{"formula": "Zr₁₂Si₂₄N₄₃", "sg": "Cmm2", "xc": "ML-r2SCAN", "predicted Eg [eV]": 0.0}